Machine-learning estimates, not calculations

| Formula | Symmetry | System | Theory | Result |
|---|---|---|---|---|
| zinc-blende ZnSe | #216 | Na interstitial defect adjacent to a Li substitutional on Zn ($\mathrm{Na_{i}}$–$\mathrm{Li_{Zn}}$) | ML-estimated HSE06 | pair binding energy (positive if bound) for Fermi level in the middle of the gap 0.58 eV |
| HfO$_2$ | #29 | Sc substitutional on Hf adjacent to a P substitutional on O ($\mathrm{Sc_{Hf}}$–$\mathrm{P_{O}}$) | ML-estimated HSE06 | pair binding energy (positive if bound) for neutral defects 2.46 eV |